Estimates for ideal, clean interfaces

At the ML-predicted r2SCAN+rVV10 level, TiCoSb(110) on a SrY2O4(001) substrate shows a work of separation of 1.5 J/m².
At the ML-predicted r2SCAN+rVV10 level, Mo5Si3(110) on a Sn2S3(001) substrate (remark: this method failed a lab check: work of separation) shows a work of separation of 2.1 J/m².
According to ML-predicted r2SCAN+rVV10, Sb2Te(0001) on a PbTi3O7(001) substrate (remark: this method failed a lab check: work of separation) has a work of separation of 0.4 J/m².
According to ML-predicted r2SCAN+rVV10, Pd3B(001) on a Sb2Te(0001) substrate has a work of separation of 1.4 J/m².
According to ML-predicted r2SCAN+rVV10, V(110) on a CuGaTe2(110) substrate (remark: this method failed a lab check: work of separation) has a work of separation of 2.5 J/m².
At the ML-predicted r2SCAN+rVV10 level, I4/mmm Mn2Au(001) on P63/mmc MoS2(0001) (remark: this method failed a lab check: work of separation) shows a work of separation of 1.2 J/m².
At the ML-predicted r2SCAN+rVV10 level, PaIr3(110) on a hexagonal Co(10-10) substrate shows a work of separation of 4.6 J/m².
At the ML-predicted r2SCAN+rVV10 level, TaN(10-10) (P-6m2) on a CuAu3(100) substrate shows a work of separation of 1.8 J/m².
According to ML-predicted r2SCAN+rVV10, Mg2SiO4(100) on a Li3N(11-20) substrate has a work of separation of 1.4 J/m².
According to ML-predicted r2SCAN+rVV10, P63/mmc Mg(0001) on Cmc21 MoP2(010) has a work of separation of 1.6 J/m².
At the ML-predicted r2SCAN+rVV10 level, the Pt(111)–Mo2C(111) interface (remark: this method has passed no lab check, and failed one on pairs that react) shows a work of separation of 4 J/m².
According to ML-predicted r2SCAN+rVV10, P42/nmc ZrO2(001) on R-3m BaTiF6(11-20) has a work of separation of 0.8 J/m².